# Values estimated by a neural network (not simulated directly)

Calculations on the Sc-Pt-Ho compound ScPt4Ho8 [R-3m] with ML-r²SCAN yield a modulus of rigidity of 26.8 GPa.
With ML-r2SCAN+rVV10, we obtain for the LaInO3 (010) (orthorhombic perovskite type)/Ta (110) interface (remark: this method failed a lab check) an ideal work of separation (W_sep) of 3.58 J m-2.